Within ML-r2SCAN, Co4Ni5Al in P-3m1 is found to have a plasma frequency of 5.64 eV.
Sc2Zn16Ge in R3m was studied in ML-r2SCAN, where its plasma frequency equals 4.04 eV.
Within ML-r2SCAN, TiFeLa2 in Amm2 is found to have a plasma frequency of 2.23 eV.
Sr2Ga2As4Ir3Pd7 in Amm2 was studied in ML-r2SCAN, where its plasma frequency equals 2.89 eV.